AuCuRb₂S₂ (No. 12) | ML-r2SCAN+rVV10 | hole effective mass mp*: 1.08 m_0
VPt/AlGaN₂(0001) stack | ML-r²SCAN | interfacial energy γ: 1.16 J/m²
boron arsenide (110)/Sr₃P₄(110) junction | ML-r2SCAN+rVV10 (remark: this method failed a lab check) | work of separation (WoS): 0.93 J/m²
Cd₂P₂Se₆ (No. 148) | ML-r2SCAN+rVV10 (remark: without LO-TO splitting) | highest-frequency Γ mode without LO–TO splitting: 473 1/cm
La2Cu4Ga3Si (P-4m2) | ML-r²SCAN | E_form: -0.48 eV per atom
TaRh₃/aluminum antimonide (110) stack | ML-r2SCAN with HSE06 band edges (remark: this method failed a lab check) | electron Schottky barrier: 1.02 eV
ZnSrPF (No. 129), (100) facet, from the bulk band edges | ML-HSE06 | ionization potential (IP): 4.09 eV
V₄Al₃AgO₁₆ (No. 2) | ML-r²SCAN | bulk modulus B0: 100 GPa
Ba3Ag2Se4 (C2/m) | ML-r2SCAN and r2SCAN+rVV10 | high-frequency dielectric constant ε∞: 6.16
TiMgCaO₄ (No. 62) | ML-r²SCAN | E_form: -3.23 eV per atom
PbV on amorphous Al2O3 | ML-r²SCAN (remark: a learned potential made the glass) | rigid work of separation: 0.27 J/m²
Sc2TiS4(CS3) (P-421m) | ML-r²SCAN | low-frequency dielectric constant: 16.2